## SrHo2S4 [Pnma], interstitial H
ML-HSE06 results
remark: further charges may be stable; 4f levels left out
(+1/0) thermodynamic transition level above the valence band edge: 2.13 eV

## MgTe (magnesium telluride) [F$\bar{4}$3m], interstitial Te
ML-r2SCAN+rVV10 with HSE06 band edges results
remark: further charges may be stable
(+1/0) thermodynamic transition level above the valence band edge: 0.66 eV

## luzonite-type InGa$_3$N$_4$, S-on-N substitution
ML-r2SCAN with HSE06 band edges results
remark: further charges may be stable
(+1/0) thermodynamic transition level above the valence band edge: 2.13 eV

## InSb (indium monoantimonide) [F$\bar{4}$3m], H in an interstitial position
ML-HSE06 results
remark: further charges may be stable
(+1/0) thermodynamic transition level above the valence band edge: 0.39 eV

## InAs (indium monoarsenide) [P6$_3$mc], H in an interstitial position
ML-HSE06 results
remark: further charges may be stable
(+1/0) thermodynamic transition level above the valence band edge: 0.48 eV

## CsTaB$_2$O$_6$ [Pmn2$_1$], Y-on-B substitution
ML-HSE06 results
remark: further charges may be stable
(+1/0) thermodynamic transition level above the valence band edge: 1.30 eV

## CsLiUS$_3$ [Cmcm], H in an interstitial position
ML-HSE06 results
remark: further charges may be stable
(+1/0) thermodynamic transition level above the valence band edge: 1.28 eV

## K$_3$ZnH$_5$ [I4/mcm], H vacancy
ML-r2SCAN with HSE06 band edges results
remark: further charges may be stable
(+1/0) thermodynamic transition level above the valence band edge: 2.76 eV

## AgZnInSe$_3$ [Cm], Y-on-Ag substitution
ML-r2SCAN+rVV10 with HSE06 band edges results
remark: further charges may be stable
(+1/0) thermodynamic transition level above the valence band edge: 0.90 eV

## GeBi$_2$Te$_4$ [P$\bar{6}$2m], interstitial Bi
ML-HSE06 results
remark: further charges may be stable
(+1/0) thermodynamic transition level above the valence band edge: 0.69 eV

## ZnSiSbP [I2$_1$2$_1$2$_1$], La-on-Zn substitution
ML-r2SCAN with HSE06 band edges results
remark: further charges may be stable
(+1/0) thermodynamic transition level above the valence band edge: 1.00 eV

## Sr2InSbSe5 [Cmc21], Co on Sr's site
ML-r2SCAN+rVV10 with HSE06 band edges results
remark: further charges may be stable
(+1/0) thermodynamic transition level above the valence band edge: 0.01 eV

## MgCdTe$_2$ [Cm], interstitial Cd
ML-HSE06 results
remark: further charges may be stable
(+1/0) thermodynamic transition level above the valence band edge: 1.74 eV

## TlYTe$_2$ [R$\bar{3}$m], Te vacancy
ML-DD-RSH-CAM results
remark: further charges may be stable
(+1/0) thermodynamic transition level above the valence band edge: 0.43 eV

## PbTiO$_3$ (lead(II) titanate) [I4/m], H in an interstitial position
ML-DD-RSH-CAM results
remark: further charges may be stable
(+1/0) thermodynamic transition level above the valence band edge: 3.33 eV

## CdZnSe$_2$ [P$\bar{4}$m2], Al-on-Zn substitution
ML-HSE06 results
remark: further charges may be stable
(+1/0) thermodynamic transition level above the valence band edge: 1.84 eV

## In$_2$TiO$_5$ (indium titanate) [Pnma], H in an interstitial position
ML-HSE06 results
remark: further charges may be stable
(+1/0) thermodynamic transition level above the valence band edge: 3.71 eV

## Mg1 Mo1 O6 Pb1 Re1 [P-1, triclinic], Mo_i
ML-DD-RSH-CAM results
remark: further charges may be stable
(+1/0) thermodynamic transition level above the valence band edge: 1.73 eV

## Mg$_3$MoN$_4$ [Pmn2$_1$], Mo vacancy
ML-r2SCAN with HSE06 band edges results
remark: further charges may be stable
(+1/0) thermodynamic transition level above the valence band edge: 2.76 eV

## AgBeGaTe3 [Cm], Ga vacancy
ML-HSE06 results
remark: further charges may be stable
(+1/0) thermodynamic transition level above the valence band edge: 0.01 eV

## Cu$_2$SnO$_4$ [Imma], Cu-on-Sn antisite defect
ML-HSE06 results
remark: further charges may be stable
(+1/0) thermodynamic transition level above the valence band edge: 0.01 eV

## akdalaite (Al$_5$O$_7$(OH)), Ti-on-Al substitution
ML-HSE06 results
remark: further charges may be stable
(+1/0) thermodynamic transition level above the valence band edge: 3.86 eV

## InAlO$_3$ [P6$_3$/mmc], Sn-on-In substitution
ML-DD-RSH-CAM results
remark: further charges may be stable
(+1/0) thermodynamic transition level above the valence band edge: 5.31 eV

## La$_2$ScAlO$_6$ [P2$_1$/c], Dy-on-La substitution
ML-r2SCAN with HSE06 band edges results
remark: further charges may be stable; 4f levels left out
(+1/0) thermodynamic transition level above the valence band edge: 0.49 eV

## YAs (yttrium monoarsenide) [F$\bar{4}$3m], As-on-Y antisite defect
ML-HSE06 results
remark: further charges may be stable
(+1/0) thermodynamic transition level above the valence band edge: 0.78 eV

## WSbO$_5$ [P2$_1$/c], interstitial O
ML-DD-RSH-CAM results
remark: further charges may be stable
(+1/0) thermodynamic transition level above the valence band edge: 1.66 eV

## Ba$_2$AlNbO$_6$ (barium aluminum niobate) [Fm$\bar{3}$m], interstitial O
ML-r2SCAN with HSE06 band edges results
remark: further charges may be stable
(+1/0) thermodynamic transition level above the valence band edge: 0.86 eV

## Mg$_8$H$_2$S$_2$O$_7$ [C2], interstitial S
ML-r2SCAN with HSE06 band edges results
remark: further charges may be stable
(+1/0) thermodynamic transition level above the valence band edge: 1.12 eV

## SrCaGe [Pnma], Gd-on-Sr substitution
ML-HSE06 results
remark: further charges may be stable; 4f levels left out
(+1/0) thermodynamic transition level above the valence band edge: 0.88 eV

## CaSnO$_3$ (calcium metastannate) [R3c], interstitial Ca
ML-r2SCAN with HSE06 band edges results
remark: further charges may be stable
(+1/0) thermodynamic transition level above the valence band edge: 4.01 eV

## Al2AsP [R3m], P on Al's site
ML-DD-RSH-CAM results
remark: further charges may be stable
(+1/0) thermodynamic transition level above the valence band edge: 1.58 eV